# ML estimates for possibly hypothetical materials (not calculations)

| Crystal | Symmetry | Functional | Elastic constant C13 [GPa] |
|---|---|---|---|
| NiS3O10 | P21/c, no. 14 | ML-r²SCAN | 17 |
| Na2ZnTe2 | Cmc21, no. 36 | ML-r²SCAN | 17 |